Estimates from a network trained on simulations for materials that may not exist (not first-principles results).

Formula & Space group & System & Theory & Remark & Result \\
\hline
GaPON2 & P21 & - & ML-r²SCAN & - & hole effective mass 2.61 mₑ \\
ZnGeAs2 & I-42d & Al on Zn's site & ML-r2SCAN with HSE06 band edges & further charges may be stable & (+1/0) defect level above the top of the valence band 1.07 eV \\
GaN(10$\bar{1}$0)–Nb$_3$Ga interface & - & - & ML-r²SCAN & - & interfacial energy 1.11 J/m^2 \\
phosphorus (P) & I4$_1$/amd & single germanium impurity atom & ML-r²SCAN & - & solution energy relative to the elemental solute 0.29 eV \\